1. cubic La4Sn3 in #220: ML-r2SCAN+rVV10 imaginary part of the interband dielectric function at 2 eV 14.3
2. monoclinic Ir5Zn in #12: ML-r2SCAN imaginary part of the interband dielectric function at 2 eV 33.5
3. CaAg4B2 in P42/mnm: ML-r2SCAN imaginary part of the interband dielectric function at 2 eV 12.9
4. hexagonal Bi2Co3Si in #194: ML-r2SCAN imaginary part of the interband dielectric function at 2 eV 21.9
5. cubic NSW3 in #221: ML-r2SCAN imaginary part of the interband dielectric function at 2 eV 21.7
6. orthorhombic Cu3YZn2 in #65: ML-r2SCAN imaginary part of the interband dielectric function at 2 eV 6.12
7. La3Zn3SIrCu in P-6: ML-r2SCAN imaginary part of the interband dielectric function at 2 eV 15.9
8. tetragonal CuMnRhSe4 in #123: ML-r2SCAN imaginary part of the interband dielectric function at 2 eV 13.9
9. cubic B6IrPd in #200: ML-r2SCAN imaginary part of the interband dielectric function at 2 eV 16.2
10. hexagonal AgGe in #194: ML-r2SCAN imaginary part of the interband dielectric function at 2 eV 18.3
11. tetragonal HfMn2 in #139: ML-r2SCAN imaginary part of the interband dielectric function at 2 eV 22.6
12. tetragonal BiMg2Pt2 in #127: ML-r2SCAN imaginary part of the interband dielectric function at 2 eV 19.0
13. LaNiSnGa2 in Imm2: ML-r2SCAN imaginary part of the interband dielectric function at 2 eV 22.2
14. cubic CaHfY4 in #216: ML-r2SCAN imaginary part of the interband dielectric function at 2 eV 17.0
15. monoclinic As2Bi3Sb in #8: ML-r2SCAN imaginary part of the interband dielectric function at 2 eV 45.7
16. monoclinic Au2Ba2In3 in #12: ML-r2SCAN imaginary part of the interband dielectric function at 2 eV 15.3